formula & symmetry & theory & birefringence at 589 nm \\
\hline
CsInS2O8 & I4/m & ML-r²SCAN shifted to the HSE06 gap & 0.0111 \\
Sr$_4$AsI$_5$ & C2/m & ML-r²SCAN+rVV10 shifted to the HSE06 gap & 0.037 \\
CdTcF$_6$ & R$\bar{3}$ & ML-r²SCAN shifted to the HSE06 gap & 0.0125 \\
Sr$_3$Sc$_2$O$_5$F$_2$ & I4/mmm & ML-r²SCAN shifted to the HSE06 gap & 0.0208 \\
C10H8FNO2S & P-1 & ML-r²SCAN+rVV10 shifted to the HSE06 gap & 0.33 \\
H$_{39}$C$_9$Br$_2$N$_{18}$ClO$_9$ & P4/mmm & ML-r²SCAN+rVV10 shifted to the HSE06 gap & 0.073 \\
Rb3OsCl2F6 & P3 & ML-r²SCAN shifted to the HSE06 gap & 0.054 \\
InCrZrO6 & P42nm & ML-r²SCAN+U shifted to the HSE06 gap & 0.26 \\
PbZrAsO4 & P-1 & ML-r²SCAN shifted to the HSE06 gap & 0.119 \\
AgBa$_2$ReO$_6$ & P2$_1$/c & ML-r²SCAN shifted to the HSE06 gap & 0.050 \\
Sc3TiBe3CN5 & Cmcm & ML-r²SCAN shifted to the HSE06 gap & 0.41 \\
K3NaMg2Sn2 & Pm & ML-r²SCAN shifted to the HSE06 gap & 1.26 \\
K$_4$Rb$_6$Hf$_5$Se$_5$S$_{10}$ & Cmcm & ML-r²SCAN+rVV10 shifted to the HSE06 gap & 0.139 \\
Zn$_2$Cr$_3$Sb(PO$_4$)$_6$ & P1 & ML-r²SCAN+U shifted to the HSE06 gap & 0.050 \\
YWN3 & R3m & ML-r²SCAN shifted to the HSE06 gap & 0.45 \\
CaScTlSe$_2$S & Cmcm & ML-r²SCAN shifted to the HSE06 gap & 0.105 \\
Zr3VO6 & Cmc21 & ML-r²SCAN+U & 0.44 \\
Ca$_6$GaN$_5$ & P6$_3$/mcm & ML-r²SCAN shifted to the HSE06 gap & 0.235 \\
C$_{10}$H$_{14}$MnN$_4$O$_8$ & P$\bar{1}$ & ML-r²SCAN+rVV10 shifted to the HSE06 gap & 0.37 \\
Tl2GeO4(HfO3) & P-1 & ML-r²SCAN shifted to the HSE06 gap & 0.107 \\
BaMnSn2Se4 & Cmcm & ML-r²SCAN shifted to the HSE06 gap & 0.42 \\
Ca$_2$SnTiN$_4$ & Pmn2$_1$ & ML-r²SCAN shifted to the HSE06 gap & 0.107 \\
K$_3$Mg$_3$AlGa$_2$F$_{18}$ & R3 & ML-r²SCAN shifted to the HSE06 gap with spin–orbit coupling & 0.0028 \\
AuGaS$_2$ & Ibam & ML-r²SCAN+rVV10 shifted to the HSE06 gap & 0.27 \\
Rb$_2$Mg$_2$BiSb & P4mm & ML-r²SCAN+rVV10 shifted to the HSE06 gap & 0.168 \\
CsRbTl2Br4 & P2/m & ML-r²SCAN+rVV10 shifted to the HSE06 gap & 0.0085 \\
KAl$_2$GeAs & Pnma & ML-r²SCAN shifted to the HSE06 gap with spin–orbit coupling & 0.60 \\
BO2F3 & C2/c & ML-r²SCAN+rVV10 shifted to the HSE06 gap & 0.111 \\
SrHfTiO5 & No. 11 & ML-r²SCAN shifted to the HSE06 gap & 0.075 \\
MgSiN$_2$ & Pna2$_1$ & ML-r²SCAN shifted to the HSE06 gap & 0.0231 \\
K$_2$Li$_2$SnGeS$_4$ & C2/m & ML-r²SCAN+rVV10 shifted to the HSE06 gap & 0.26 \\
Ca$_4$As$_2$Se & I$\bar{4}$2d & ML-r²SCAN shifted to the HSE06 gap & 0.058 \\